Task: estimate the ML-r2SCAN result for rhombohedral NiRh3Si4 [R3].
Answer: ε″ (interband, 3 eV) 16

Task: estimate the ML-r2SCAN result for trigonal Hf4Au2CB [P-3m1].
Answer: ε″ (interband, 3 eV) 11